Estimates for ideal, clean interfaces

According to ML-predicted r²SCAN+rVV10, the monoclinic Ni3Sn4(100)/hexagonal MnAs(10-10) interface has an interfacial work of separation of 2.1 J/m2.
At the ML-predicted r²SCAN+rVV10 level, the orthorhombic V3B4(110)/B32 LiGa(100) interface shows an interfacial work of separation of 2.7 J/m2.
At the ML-predicted r²SCAN+rVV10 level, the Ni(111)/TiB(101) interface (remark: this method has passed no lab check, and failed one on pairs that react) shows an interfacial work of separation of 4 J/m2.
According to ML-predicted r²SCAN+rVV10, the cubic YB12(110)/orthorhombic CrB(010) interface has an interfacial work of separation of 4.7 J/m2.